ML estimates for real and hypothetical materials

1. tetragonal As1 Br1 Cd2 [I4̄2d]: ML-r2SCAN shifted to the HSE06 gap real refractive index (589 nm) 2.81
2. tetragonal B2 Ba1 Se4 [I4/m]: ML-r2SCAN shifted to the HSE06 gap real refractive index (589 nm) 2.53
3. C5H12Cl2O [P21/c]: ML-r2SCAN+rVV10 shifted to the HSE06 gap real refractive index (589 nm) 1.59
4. Y2SrMnO6 [P21/c]: ML-r2SCAN+U shifted to the HSE06 gap real refractive index (589 nm) 2.18
5. triclinic C₂₀H₁₅N₃O [P1̄]: ML-r2SCAN+rVV10 shifted to the HSE06 gap real refractive index (589 nm) 1.95
6. Tl2SnTeO4 [I4/mcm]: an ML model of an independent-particle absorption spectrum (r2SCAN+rVV10, shifted to HSE06's gap) real refractive index (589 nm) 2.69
7. monoclinic B1 O9 P3 [Cc]: ML-r2SCAN shifted to the HSE06 gap real refractive index (589 nm) 1.58
8. trigonal F2 O3 Sn1 Y2 [P31m]: ML-r2SCAN shifted to the HSE06 gap real refractive index (589 nm) 2.04
9. hexagonal H9 K2 Re1 [P6̄2m]: ML-r2SCAN shifted to the HSE06 gap real refractive index (589 nm) 1.74
10. Sr9Ti3Fe5W2O29 [Pm]: ML-r2SCAN shifted to the HSE06 gap real refractive index (589 nm) 2.36
11. AgRuF7 [P21/c]: ML-r2SCAN shifted to the HSE06 gap real refractive index (589 nm) 2.26
12. tetragonal Al1 O6 Ta1 Zr1 [P4₂nm]: ML-r2SCAN shifted to the HSE06 gap real refractive index (589 nm) 2.11